Neural-network predictions for possibly hypothetical materials (not simulated directly):

Calculations on C10H12MnN2O8S2 (P21/c) with ML-r2SCAN+rVV10 yield an estimated E_g of 1.9 eV.
With ML-r2SCAN+U, we obtain for triclinic Ge3Mn5O8 (P1) a K_0 of 55 GPa.